Crystal, Symmetry, Theory, Rigidity modulus [GPa]
CaZr₂N₃, "Pnma, orthorhombic", ML-DFT-r2SCAN, 152
NbPa₃O₄(PO₄)₄, "Pm, monoclinic", ML-r2SCAN+U, 33.4
Lu₃SnC, "Pm3̄m, cubic", ML-DFT-PBEsol, 77
Ca₃Pd₅Al₆, "Pmmn, orthorhombic", ML-DFT-r2SCAN, 33.6
SrYNi, "I4/mmm, tetragonal", ML-DFT-r2SCAN, 14.3
TiNbBi, P4/nmm, ML-DFT-r2SCAN, 19.2
Cs₂Sn₂Te₅, "C2/c, monoclinic", ML-r2SCAN+rVV10, 6.4
NaPbNi₂Te₂, "P6₃/mmc, hexagonal", ML-r2SCAN+rVV10, 24.9
VCrCuAg, "P4mm, tetragonal", ML-DFT-r2SCAN, 50
ScZr₃Si₄O₄, "P4mm, tetragonal", ML-r2SCAN+rVV10, 101
La3InGaCoCu, P-6m2, ML-DFT-r2SCAN, 18.5
ZrSnGe, Fdd2, ML-DFT-r2SCAN, 73
MgSc₃Ni₇P₃, "Pm, monoclinic", ML-DFT-r2SCAN, 72
V₁₄Fe₁₃Pt₉W₂, "Cmmm, orthorhombic", ML-DFT-r2SCAN, 88
Ba₄AsP₂Se, "Immm, orthorhombic", ML-r2SCAN+rVV10, 18.8
LaNi₄, "Imma, orthorhombic", ML-DFT-r2SCAN, 48.7
SiB₂CTe₂, "R3̄m, rhombohedral", ML-r2SCAN+rVV10, 39.7
Y₃ZnGa₂, "P4/mmm, tetragonal", ML-DFT-r2SCAN, 39.1
Ir₂₀Al₃B₆, "Fm3̄m, cubic", ML-DFT-r2SCAN, 134
Zr₂Ni₃Si₅, "Ibam, orthorhombic", ML-DFT-r2SCAN, 82
Ba₃Au₂In₃, "Cmcm, orthorhombic", ML-DFT-r2SCAN, 11.8
ScTi₂B₄O, "R3, rhombohedral", ML-DFT-r2SCAN, 202
CaZnMoF₇, "P2₁/c, monoclinic", ML-DFT-r2SCAN, 24.1
Be₂Zn₄ReSe₈, "P1̄, triclinic", ML-r2SCAN+rVV10, 30.8